ML estimates for known or invented materials

ML-r²SCAN+rVV10 predicts that a (100)-oriented surface of Bi2SnS4 (space group Pnma, No. 62) has a predicted E_g,surf of 0.9 eV. ML-r²SCAN shifted to the HSE06 gap gives CsLiSnF6 (space group Pbcn) an α_direct at λ = 589 nm of 0 per μm.